Estimates, from a fitted model

ML-estimated lattice parameter a [Å]
samarium osmium silicide (SmOsSi<sub>3</sub>) (I4mm, No. 107) is 4.17
ClCuO<sub>3</sub> (Pm-3m, No. 221) is 6.17
CeN<sub>20</sub>Cu<sub>2</sub> (Fd-3m, No. 227) is 12.0
silver calcium zinc fluoride (AgCaZn<sub>2</sub>F<sub>7</sub>) (Fd-3m, No. 227) is 7.9
SmNiSbO (P4/nmm) is 4.04
LiH2 (I4/mmm) is 3.65
Sr<sub>2</sub>CaCu<sub>2</sub>Bi<sub>2</sub>Se<sub>8</sub> (I4/mmm, No. 139) is 4.91
intermetallic BaIn<sub>3</sub>Ni (I4mm, No. 107) is 4.89